Estimated by a model fitted to DFT

Calculations on Al on Hf's site next to Sr on Hf's site in monoclinic HfO2 [P21/c] with surrogate HSE06 hybrid DFT (remark: shallow levels aren't counted) yield a transition level above valence band (0/-1) of 0.8 eV.
With ML-HSE06 hybrid DFT, we obtain for the (Cuᵢ–S(C)) defect complex in 4H-silicon carbide a binding energy (positive if they attract) (between neutral defects) of 1.31 eV.